Machine-learning estimates for possibly hypothetical materials (not simulated directly):

We ran ML-r2SCAN+rVV10 on Ag(111) deposited on CuAl2-structured Ta2Si(112) (remark: this method failed a lab check) and found that its separation work is 2.58 J/m^2. When Sr(111) deposited on V-terminated A15-structured V3Si(001) is calculated with ML-r2SCAN+rVV10 (remark: this method failed a lab check), the separation work is 1.90 J/m^2. When Nb(110) deposited on B-terminated aluminium diboride-structured TiB2(0001) is calculated with ML-r2SCAN+rVV10 (remark: this method failed a lab check), the separation work is 6.43 J/m^2. We ran ML-r2SCAN+rVV10 on Ag(001) deposited on rock salt-structured LiCl(110) (remark: this method failed a lab check) and found that its separation work is 0.46 J/m^2. When Ni(001) deposited on B-type pentoxide-structured Nb2O5(111) is calculated with ML-r2SCAN+rVV10 (remark: this method failed a lab check), the separation work is 1.53 J/m^2. When Cd(0001) deposited on rock salt-structured HfC(001) is calculated with ML-r2SCAN+rVV10 (remark: this method failed a lab check), the separation work is 1.33 J/m^2. When Ir(001) deposited on cubic perovskite-structured KTaO3(110) is calculated with ML-r2SCAN+rVV10 (remark: this method failed a lab check), the separation work is 1.40 J/m^2. We ran ML-r2SCAN+rVV10 on Ag(111) deposited on ζ-Fe2N-structured V2C(110) (remark: this method failed a lab check) and found that its separation work is 2.54 J/m^2. We ran ML-r2SCAN+rVV10 on CuAu(101) deposited on M′-fergusonite-structured YTaO4(010) (remark: this method failed a lab check) and found that its separation work is 0.58 J/m^2. We ran ML-r2SCAN+rVV10 on Ir(001) deposited on SrO-terminated cubic perovskite-structured SrTiO3(001) (remark: this method failed a lab check) and found that its separation work is 1.24 J/m^2. When Cu(111) deposited on andalusite-structured Al2SiO5(101) is calculated with ML-r2SCAN+rVV10 (remark: this method failed a lab check), the separation work is 0.71 J/m^2. When CuZn(110) deposited on GeO2(110) (rutile type) is calculated with ML-r2SCAN+rVV10 (remark: this method failed a lab check), the separation work is 1.20 J/m^2. We ran ML-r2SCAN+rVV10 on CuZn(110) on TiO2(110) (brookite structure) (remark: this method failed a lab check) and found that its separation work is 0.74 J/m^2. We ran ML-r2SCAN+rVV10 on Pd(001) deposited on bismite-structured Bi2O3(010) (remark: this method failed a lab check) and found that its separation work is 1.11 J/m^2. When Sr(001) deposited on Al2O3(100) (β-gallia type) is calculated with ML-r2SCAN+rVV10 (remark: this method failed a lab check), the separation work is 0.45 J/m^2. When Nb(110) on Y-ended YB2(0001) (aluminium diboride structure) is calculated with ML-r2SCAN+rVV10 (remark: this method failed a lab check), the separation work is 3.08 J/m^2. We ran ML-r2SCAN+rVV10 on K(110) deposited on delafossite-structured PdCoO2(01−12) (remark: this method failed a lab check) and found that its separation work is 1.48 J/m^2. When In(101) on WSi2(110) (molybdenum disilicide structure) is calculated with ML-r2SCAN+rVV10 (remark: this method failed a lab check), the separation work is 1.82 J/m^2. We ran ML-r2SCAN+rVV10 on Al3Sc(111) deposited on orthorhombic perovskite-structured LaScO3(010) (remark: this method failed a lab check) and found that its separation work is 1.55 J/m^2. When Cr(110) deposited on S-terminated 211 MAX-structured Ti2SC(0001) is calculated with ML-r2SCAN+rVV10 (remark: this method failed a lab check), the separation work is 3.01 J/m^2. When Ru(0001) on V2C(110) (ζ-Fe2N structure) is calculated with ML-r2SCAN+rVV10 (remark: this method failed a lab check), the separation work is 4.85 J/m^2. When Al(001) deposited on WC-terminated ζ-Fe2N-structured W2C(110) is calculated with ML-r2SCAN+rVV10 (remark: this method failed a lab check), the separation work is 3.62 J/m^2. We ran ML-r2SCAN+rVV10 on Ni(001) deposited on Sc-terminated aluminium diboride-structured ScB2(11−21) (remark: this method failed a lab check) and found that its separation work is 3.34 J/m^2. We ran ML-r2SCAN+rVV10 on Ga(010) deposited on scheelite-structured PbWO4(101) (remark: this method failed a lab check) and found that its separation work is 0.50 J/m^2. When Cu(111) deposited on rock salt-structured VN(110) is calculated with ML-r2SCAN+rVV10 (remark: this method failed a lab check), the separation work is 2.84 J/m^2. When Ni(001) deposited on fluorite-structured PbF2(110) is calculated with ML-r2SCAN+rVV10 (remark: this method failed a lab check), the separation work is 0.87 J/m^2. We ran ML-r2SCAN+rVV10 on Zn(0001) deposited on B-type pentoxide-structured Nb2O5(111) (remark: this method failed a lab check) and found that its separation work is 0.51 J/m^2. When Cd(0001) deposited on rock salt-structured ZrC(001) is calculated with ML-r2SCAN+rVV10 (remark: this method failed a lab check), the separation work is 1.36 J/m^2. When Mo(110) deposited on TaN(110) (rock salt type) is calculated with ML-r2SCAN+rVV10 (remark: this method failed a lab check), the separation work is 4.64 J/m^2. When Ni(001) deposited on tungsten carbide-structured MoC(10−10) is calculated with ML-r2SCAN+rVV10 (remark: this method failed a lab check), the separation work is 5.16 J/m^2. We ran ML-r2SCAN+rVV10 on Cd(0001) deposited on rock salt-structured KBr(001) (remark: this method failed a lab check) and found that its separation work is 0.29 J/m^2. We ran ML-r2SCAN+rVV10 on Rh(111) deposited on Ti-terminated 211 MAX-structured Ti2SC(0001) (remark: this method failed a lab check) and found that its separation work is 5.78 J/m^2.